## Hf4Nb2InPd4Rh in #8
ML-DFT (r2SCAN) results
elastic constant (C66): 69.6 GPa

## Ca2ScSnN in #123
ML-DFT (r2SCAN) results
elastic constant (C66): 67.0 GPa

## Ca2Ni3CuSn4 in #115
ML-DFT (r2SCAN) results
elastic constant (C66): 22.5 GPa

## Cu2SiP2 in #122
ML-DFT (r2SCAN) results
elastic constant (C66): 45.3 GPa

## LaNiAgP2 in #129
ML-r2SCAN+rVV10 results
elastic constant (C66): 54.8 GPa

## LiY4Mg3Ag4Au4 in #8
ML-DFT (r2SCAN) results
elastic constant (C66): 27.9 GPa

## Sr2ZrF8 in #121
ML-DFT (r2SCAN) results
elastic constant (C66): 23.1 GPa

## Er2MnSi2 in C2/m
ML-DFT (r2SCAN) results
elastic constant (C66): 83.4 GPa